Estimates, from a fitted model

Columns: ML-estimated Debye temperature Θ_D [K]; ML-estimated formation enthalpy [eV/atom]; ML-estimated tensile modulus [GPa]; ML-estimated mean atomic volume [Å³]; ML-estimated fusion temperature [K]
LiZnF3 is 464, -2.86, 97, 10.26, 1024
Zr2V is 201, -0.04, 63, 20.0, 1608
TaCoSiNi is 354, -0.53, 238, 12.56, 1723
NaP7 is 303, -0.16, 38.7, 21.7, 755
GdPdAs is 250, -1.24, 113, 19.91, 1698
KBaI3 (Cmcm, No. 63) is 116, -1.92, 16.9, 44.6, 838
Sc3SrO is 373, -1.37, 108, 21.3, 1759
Ag2Pd6Au is 253, -0.06, 131, 15.41, 1516